Estimated by a model fitted to DFT

1. chromium(110) coating on indium tantalate (010): ML-r2SCAN+rVV10 (remark: this method failed a lab check: a work of adhesion's change between two substrates) work of separation 2.36 J m⁻²
2. film of cubic niobium(110) on cubic Cu₃VS₄(110): ML-r2SCAN+rVV10 (remark: this method failed a lab check: work of separation) work of separation 2.57 J m⁻²